Values estimated by a neural network for possibly hypothetical materials (not simulated directly):

Within ML-r2SCAN meta-GGA, orthorhombic Ni$_3$Hf$_2$N$_3$ [Pnma] is found to have an ω$_p$ of 2.33 eV.

Within ML-r2SCAN meta-GGA, orthorhombic IrNbTa$_2$ [Ama2] is found to have an ω$_p$ of 3.97 eV.

Within ML-r2SCAN+rVV10, tetragonal Mo$_6$VTaSe$_{16}$ [P4/nmm] is found to have an ω$_p$ of 0.91 eV.

Within ML-r2SCAN meta-GGA, In2Ni3Si4 [Cmce] is found to have an ω$_p$ of 4.23 eV.

Within ML-r2SCAN+rVV10, rhombohedral InAgSe$_2$ [R3m] is found to have an ω$_p$ of 0.72 eV.

MgTiPd2 [Fm-3m] was studied in ML-r2SCAN meta-GGA, where its ω$_p$ equals 4.79 eV.

Within ML-r2SCAN meta-GGA, orthorhombic SnPtPr [Pnma] is found to have an ω$_p$ of 3.44 eV.

Within ML-r2SCAN+rVV10, rhombohedral Zn$_2$N [R$\bar{3}$m] is found to have an ω$_p$ of 4.30 eV.

Within ML-r2SCAN meta-GGA, tetragonal Pd$_7$Ir$_5$Mo$_{32}$NiNb$_{35}$ [P4/mmm] is found to have an ω$_p$ of 3.59 eV.

Within ML-r2SCAN meta-GGA, tetragonal IrFe$_3$La$_2$As$_4$ [P$\bar{4}$m2] is found to have an ω$_p$ of 1.76 eV.

cubic Al$_8$Ir$_5$ [Pm$\bar{3}$m] was studied in ML-r2SCAN meta-GGA, where its ω$_p$ equals 3.96 eV.

Within ML-r2SCAN meta-GGA, rhombohedral Ni$_2$Co$_2$Mg$_4$H$_{13}$ [R$\bar{3}$m] is found to have an ω$_p$ of 2.85 eV.

hexagonal In$_4$Au$_6$Sr [P$\bar{6}$] was studied in ML-r2SCAN, from the Fermi surface, where its ⟨ω$_p$⟩ equals 4.83 eV.

Within ML-r2SCAN meta-GGA, TaWMn4 [F-43m] is found to have an ω$_p$ of 1.94 eV.

orthorhombic Cu$_4$LaCa [Immm] was studied in ML-r2SCAN meta-GGA, where its ω$_p$ equals 4.51 eV.

Within ML-r2SCAN+rVV10, from the Fermi surface, orthorhombic Au$_2$Ni$_9$Mn$_8$ [Cmcm] is found to have a ⟨ω$_p$⟩ of 3.75 eV.

BaPtAs2 [P2/m] was studied in ML-r2SCAN+rVV10, where its ω$_p$ equals 2.14 eV.

cubic AlRuLi$_2$ [Fm$\bar{3}$m] was studied in ML-r2SCAN meta-GGA, where its ω$_p$ equals 6.48 eV.

monoclinic V$_2$IrO$_5$ [C2/c] was studied in ML-r2SCAN+U, where its ω$_p$ equals 0.88 eV.

Within ML-r2SCAN meta-GGA, orthorhombic Rh$_3$Cu$_2$Al [Fmm2] is found to have an ω$_p$ of 4.49 eV.

Within ML-r2SCAN+rVV10, from the Fermi surface, tetragonal RhFe$_6$Ge [P4/mmm] is found to have a ⟨ω$_p$⟩ of 5.05 eV.

orthorhombic IrVFe$_6$ [Cmmm] was studied in ML-r2SCAN meta-GGA, where its ω$_p$ equals 4.28 eV.

Within ML-r2SCAN+rVV10, trigonal Au$_2$Pd$_6$Sn$_5$Li$_4$ [P$\bar{3}$m1] is found to have an ω$_p$ of 6.21 eV.

hexagonal CuLaSe [P6$_3$/mmc] was studied in ML-r2SCAN+rVV10, where its ω$_p$ equals 1.68 eV.